Surrogate-model predictions

[ML-predicted r2SCAN+rVV10] Fd-3m ZrMo2(100) on P63/mmc Mg(10-10): work of separation W_sep = 2.84 J m⁻²
[ML-predicted r2SCAN+rVV10] Fm-3m Rb2TeCl6(110) on Fm-3m Tl2PtCl6(110): work of separation W_sep = 0.35 J m⁻²